A fitted model's guesses for possibly hypothetical materials:

Ba3Mn2FeBO11 [C2], (51-2) surface by ML-r²SCAN => surface energy 0.78 J m-2
SnIr₅Mg₂B₂ [P4/mbm, tetragonal], (1 0 1) surface by ML-r²SCAN => surface energy 1.97 J m-2
AgCa₃ [Pnma, orthorhombic], (1 1 0) surface by ML-r²SCAN => surface energy 0.57 J m-2
VCsSI₂O [I222, orthorhombic], (0 0 1) surface by ML-r2SCAN+rVV10 => surface energy 0.14 J m-2
PaMnP2Rh [Fm-3m], (100) surface by ML-r²SCAN => surface energy 1.26 J m-2
Rb5ZnGeBr3 [C2/m], (001) surface by ML-r²SCAN => surface energy 0.13 J m-2
IrBi₂CuCaBa [P1̄, triclinic], (1 1 0) surface by ML-r2SCAN+rVV10 => surface energy 0.74 J m-2
WSr₂O₅ [Pnma, orthorhombic], (0 0 1) surface by ML-r²SCAN => surface energy 0.63 J m-2